Calculated results with some random noise added

Q: What does approximate DFT-HSE06 give for Al on Ga's site next to interstitial N in wurtzite GaN [P63mc]?
A: The complex binding energy (Al(Ga)^0 + N(i)^+2 ⇌ (Al(Ga)–N(i))^+2, isolated defects minus complex) is 0.24 eV.

Q: What does approximate DFT-HSE06 give for N(O)–N(O) in bixbyite Y2O3?
A: The complex binding energy (N(O)^0 + N(O)^+1 ⇌ (N(O)–N(O))^+1, isolated defects minus complex) is 3.4 eV.

Task: estimate the approximate DFT-HSE06 result for N on P's site next to interstitial H in zinc-blende InP [F-43m].
Answer: complex binding energy (N(P)^0 + H(i)^+1 ⇌ (N(P)–H(i))^+1, isolated defects minus complex) 1.18 eV

Task: estimate the approximate DFT-HSE06 result for La(Al)–Y(Al) in corundum (Al2O3) (remark: some electrons of La_Al–Y_Al(-2) may be the host's own).
Answer: complex binding energy (La(Al)^0 + Y(Al)^0 + 2 e⁻ ⇌ (La(Al)–Y(Al))^-2, isolated defects minus complex) 0.4 eV